ML estimates for possibly hypothetical materials (not calculations).

crystal & space group & case & method & surface energy [J/m2] \\
\hline
Au2InTe6 & P-31m & (0001) surface & ML-DFT-r2SCAN & 0.2 \\
Mn4Pd3Al & P4/mmm & (110) surface & ML-DFT-r2SCAN & 1.6 \\
tetragonal Li₂HgSiC₂ & I4̄2d & (101)-oriented surface & ML-DFT-r2SCAN & 0.8 \\
LiAg5Au4 & Cmmm & (021) surface & ML-DFT-r2SCAN & 0.9 \\